Q: What does ML-r2SCAN meta-GGA give for Cd2CuO6Pu (space group R3, rhombohedral)?
A: The v_m is 2.4 km s⁻¹.